Predictions of a model fitted to DFT for known or invented materials

formula, symmetry, theory, result
hexagonal Zn2GaBa, "P6_3/mmc, No. 194", ML-r²SCAN, ρλ along the worst axis 33.6 ×10⁻¹⁶ Ω m²
rhombohedral Er(HCO2)3, "R3m, No. 160", ML-r2SCAN+U, lattice vibrational free energy at 1000 K -57 meV atom⁻¹
rhombohedral In4PtPd3, "R3, No. 146", ML-r²SCAN, N(EF) including spin-orbit coupling 0.305 per eV per atom
SrRuSe3, P63/mmc, ML-r²SCAN, density of states at the Fermi energy 0.405 per eV per atom
cubic InSc, "Pm-3m, No. 221", ML-r²SCAN, imaginary part of the interband dielectric function at 1 eV 31.4
rhombohedral Mo3CrCa4Ba8O24, "R3m, No. 160", ML-r²SCAN, bulk modulus of elasticity 99 GPa
monoclinic Y6AuSe5, "C2/m, No. 12", ML-r²SCAN, imaginary part of the interband dielectric function at 1.5 eV 16.5
monoclinic C17H11ClO2, "P2_1, No. 4", ML-r2SCAN + spin-orbit coupling, α (VB spin splitting) 0.0329 eV Å